# Learned estimates of DFT results for real and hypothetical materials

MoB on Ge(110) was studied in ML-r2SCAN with HSE06 band edges (remark: this method failed a lab check), where its electron barrier equals 0.5 eV. NaPbBiSe3 in Imm2 was studied in ML-DFT-HSE06, where its estimated band gap equals 1.0 eV. MnCePb2O6 (100) in C2/m, monoclinic was studied in ML-DFT-r2SCAN, where its surface energy equals 0.6 J/m2. Sc5Te2Se4 in C2/m, monoclinic was studied in ML-DFT-r2SCAN, where its phonon-limited resistivity at 300 K equals 60 μΩ cm.